Task: estimate the ML-r2SCAN meta-GGA result for orthorhombic Ca₆Ga₆RhRu₃Zn (Pmc2₁).
Answer: permittivity at 633 nm (ε1) -3.1

Q: What does ML-r2SCAN meta-GGA give for Co2NiAgN (P4/mmm)?
A: The permittivity at 633 nm (ε1) is 1.6.

Q: What does ML-r2SCAN meta-GGA give for monoclinic Al₂Ga₆Rh₄Si₃Zn (P2/m)?
A: The permittivity at 633 nm (ε1) is 3.9.

Q: What does ML-r2SCAN meta-GGA give for orthorhombic Au₄Ca₃Pd₄ (Immm)?
A: The permittivity at 633 nm (ε1) is -3.4.

Q: What does ML-r2SCAN meta-GGA give for DyPt7Au14Se29 (I4/mmm)?
A: The permittivity at 633 nm (ε1) is 5.6.

Q: What does ML-r2SCAN meta-GGA give for hexagonal Mn₃Nb₂Rh (P6₃/mmc)?
A: The permittivity at 633 nm (ε1) is -0.8.

Task: estimate the ML-r2SCAN meta-GGA result for orthorhombic AlIn₂Pt₃Sc₃ (Amm2).
Answer: permittivity at 633 nm (ε1) 3.8

Q: What does ML-r2SCAN meta-GGA give for orthorhombic In₂MgNb₃Ta₃Ti (Amm2)?
A: The permittivity at 633 nm (ε1) is -0.9.

Task: estimate the ML-r²SCAN+rVV10 result for rhombohedral HNPaTe (R3m).
Answer: permittivity at 633 nm (ε1) 7.9

Task: estimate the ML-r²SCAN+rVV10 result for monoclinic LaSe₄SrY₂ (P2/m).
Answer: permittivity at 633 nm (ε1) -1.4

Q: What does ML-r2SCAN meta-GGA give for monoclinic La₃Ni₆Sn₅ (Pm)?
A: The permittivity at 633 nm (ε1) is 0.3.

Task: estimate the ML-r2SCAN meta-GGA result for cubic Os₉W₃Zr₄ (Pm3̄m).
Answer: permittivity at 633 nm (ε1) 11.8

Q: What does ML-r2SCAN meta-GGA give for orthorhombic C₄Sr₃Ta (Cmmm)?
A: The permittivity at 633 nm (ε1) is 3.9.

Q: What does ML-r2SCAN meta-GGA give for V6SiFe2 (P-3m1)?
A: The permittivity at 633 nm (ε1) is -0.8.

Q: What does ML-r2SCAN meta-GGA give for tetragonal Fe₄Rh₃ (I4/mmm)?
A: The permittivity at 633 nm (ε1) is -2.2.

Task: estimate the ML-r2SCAN meta-GGA result for cubic Co₅Ni₃Pd₃Ru₅ (Fm3̄m).
Answer: permittivity at 633 nm (ε1) -16.9

Task: estimate the ML-r2SCAN meta-GGA result for monoclinic Au₇Ca₄HgInO (C2/c).
Answer: permittivity at 633 nm (ε1) -9.9

Q: What does ML-r2SCAN meta-GGA give for orthorhombic AlLa₂Rh₂ (Immm)?
A: The permittivity at 633 nm (ε1) is 1.3.

Q: What does ML-r2SCAN meta-GGA give for HfNiAu (P4/nmm)?
A: The permittivity at 633 nm (ε1) is 15.1.

Q: What does ML-r2SCAN meta-GGA give for tetragonal Ca₂Rh₄Si₃Zn (P4̄m2)?
A: The permittivity at 633 nm (ε1) is -6.0.

Task: estimate the ML-r2SCAN meta-GGA result for tetragonal As₄Ba₂Ir₃Sc (P4̄m2).
Answer: permittivity at 633 nm (ε1) 1.3

Task: estimate the ML-r2SCAN meta-GGA result for Sr2Ca4Ag3Ga (P-4m2).
Answer: permittivity at 633 nm (ε1) -10.1

Q: What does ML-r2SCAN meta-GGA give for LuCd8Fe2Si13 (R3m)?
A: The permittivity at 633 nm (ε1) is 6.8.

Task: estimate the ML-r2SCAN meta-GGA result for orthorhombic La₃Pd₄Sc₂Sn₃ (Pmm2).
Answer: permittivity at 633 nm (ε1) 3.5